# A fitted model's guesses for possibly hypothetical materials (not calculations)

compound  system  theory  ΔH_sol (elemental solute reference) [eV]
Al  dilute O solute  ML-r²SCAN  -2.05